Throughout this document, values are a machine-learned model's estimates of what the named functional would produce, not calculations or measurements. Some random noise has been added.

Checked the ML-predicted hybrid DFT (HSE06) pairing energy (positive means attraction) for neutral pair from neutral constituents for Br$_{O}$-Ru$_{i}$ in α-quartz GeO$_2$ (P3$_1$21) and got 0.3 eV.
Property: dopant segregation energy (best interface site relative to the semiconductor interior, negative if the interface is preferred); system: the molybdenum interstitial at the Zr3Si2/Ge (110) interface (remark: an idealized interface); ML-predicted DFT (r2SCAN) value: about -3.2 eV.
For the Sn (100)-on-W-terminated W2B (001) interface carrying 6.5 boron atoms per square nanometre (remark: not checked against measurements), we find the ML-predicted DFT (r2SCAN) relaxed work of separation (impurity left on the energetically preferred surface) to be 1.8 J/m^2.
If you need the binding energy of the added interstitial for a vacancy with two P on neighbouring lattice sites in diamond cubic silicon with an interstitial manganese atom attached (remark: all defects neutral), ML-predicted hybrid DFT (HSE06) gives 3.4 eV.
Modelling the carbon interstitial paired with the cobalt interstitial (Cᵢ–Coᵢ) in elemental silicon-I with ML-predicted hybrid DFT (HSE06), one finds that the binding energy (energy released on pairing) for neutral defects is about 1.6 eV.
Next is the O-Cr pair ($\mathrm{O_{i}}$–$\mathrm{Cr_{Si}}$) in 4H-SiC (P6$_3$mc), where ML-predicted hybrid DFT (HSE06) puts the binding energy E$_b$ for neutral pair from neutral constituents (energy released on pairing) at 1.4 eV.
Property: work of separation after relaxation; system: the Bi (0001)/baddeleyite-structured ZrO2 (001) interface after the addition of sulfur at an areal density of 3.7 nm^-2 (remark: not checked against measurements); ML-predicted DFT (r2SCAN) value: 0.02 J/m^2.
If you need the segregation energy per atom (most stable interface position minus a position inside the semiconductor) for a substitutional silicon atom at the interface of Ge (100) with an overlayer of YPb3 (relaxed from COD 1522335) (remark: an idealized interface), ML-predicted DFT (r2SCAN) gives 0.0 eV.
Property: interstitial-to-cluster binding energy; system: germanium containing one zirconium atom in an interstitial position attached to a vacancy whose nearest neighbours include one Bi (remark: all defects neutral); ML-predicted hybrid DFT (HSE06) value: 2.67 eV.
The value we adopt for the ML-predicted r2SCAN+rVV10 relaxed separation work (lower of the values for leaving the impurity on the film or on the substrate) of the Pd (001)-on-β-silicon nitride-structured Si3N4 (0001) interface carrying 12.0 atoms/nm² of boron (remark: this method failed its lab check) is 2.8 J/m^2.
